Estimated by a model fitted to DFT

1. C (Fd-3m), Zn migration by the interstitial mechanism, diamond-cubic, charge 0: ML-predicted r2SCAN migration barrier 1.71 eV
2. SiC (F-43m), diffusion of the In_{Si}-V_{Si} complex, 3C, q=+1: ML-r2SCAN migration barrier 6.83 eV
3. MgO, diffusion of the K_{Mg}-V_{Mg} complex, q=-3: ML-r2SCAN migration barrier 2.4 eV
4. ZrO2 (P42/nmc), Re_{i} diffusion, tetragonal, q=+2: estimated HSE06 migration barrier 2.34 eV
5. TiO2 (P42/mnm), Al_{i} diffusion, rutile, q=+1: ML-estimated HSE06 migration barrier 1.31 eV
6. MoS2 (P63/mmc), W_{i} diffusion, bulk 2H, q=0: surrogate r2SCAN migration barrier 1.5 eV
7. In2O3 (Ia-3), Bi migration by the interstitial mechanism, bixbyite, charge +5: ML-predicted HSE06 migration barrier 1.88 eV
8. ZnS (F-43m), Co_{i} diffusion, zinc-blende, q=-1: ML-r2SCAN migration barrier 0.7 eV
9. Cu2O (Pn-3m), Br migration by the interstitial mechanism, cuprite, charge -1: ML-predicted r2SCAN migration barrier 0.53 eV
10. CdTe, diffusion of the S_{Te}-V_{Te} complex, q=0: estimated HSE06 migration barrier 1.66 eV
11. AlLaO3 (R-3c), interstitial vanadium diffusion, rhombohedral, q=+5: estimated r2SCAN migration barrier 2.56 eV
12. Si2N2O (Cmc21), P_{i} diffusion, orthorhombic, q=+3: surrogate r2SCAN migration barrier 1.33 eV
13. GeO2 (P3121), Ga_{i} diffusion, α-quartz, q=-1: surrogate HSE06 migration barrier 1.23 eV
14. ZrSiO4 (I41/amd), interstitial vanadium diffusion, zircon-type, q=+2: ML-r2SCAN migration barrier 0.87 eV
15. CaF2 (Fm-3m), diffusion of the Zr_{Ca}-V_{Ca} complex, fluorite-type, q=0: ML-estimated r2SCAN migration barrier 3.03 eV
16. TiN, Ti-vacancy-assisted migration of Ti-site I: ML-estimated r2SCAN migration barrier 3.79 eV
17. ZnO, Cu_{i} diffusion, q=+2: surrogate r2SCAN migration barrier 0.53 eV
18. LiTaO3 (R3c), Fe migration by the interstitial mechanism, rhombohedral, charge 0: ML-HSE06 migration barrier 0.87 eV
19. ZnSe, Pt_{i} diffusion, q=0: ML-HSE06 migration barrier 0.74 eV
20. Y2O3 (Ia-3), interstitial vanadium diffusion, bixbyite, q=+3: surrogate r2SCAN migration barrier 1.87 eV
21. SnO2 (P42/mnm), H_{i} diffusion, rutile, q=-1: estimated r2SCAN migration barrier 0.76 eV
22. BeO (P63mc), diffusion of the As_{Be}-V_{Be} complex, wurtzite, q=+1: ML-r2SCAN migration barrier 2.73 eV
23. Sc2O3 (Ia-3), Hf migration by the interstitial mechanism, bixbyite, charge +4: surrogate r2SCAN migration barrier 2.26 eV
24. SnO (P4/nmm), S_{i} diffusion, tetragonal, q=0: surrogate r2SCAN migration barrier 0.85 eV